Estimates, from a fitted model

# ML-estimated band gap E_g [eV]; ML-estimated enthalpy of formation ΔH_f [eV/atom]; ML-estimated volume per atom [Å³]
ZrSe0.04S1.96 = 1.78, -1.8, 22.6
dipotassium diselenide = 1.70, -1.1, 35.3
barium potassium fluoride BaKF3 = 10.03, -3.7, 20.4
BaBe2B2S6 = 3.80, -1.2, 19.09
ErI12 (I4/mmm) = 1.52, -0.46, 45.5
GaN0.82As0.18 = 2.07, -0.56, 13.10
gallium indium selenide Ga0.1In1.9Se3 = 1.80, -0.64, 28.1
lanthanum cobalt sulfide LaCoS3 (R-3c) = 0.43, -1.5, 19.16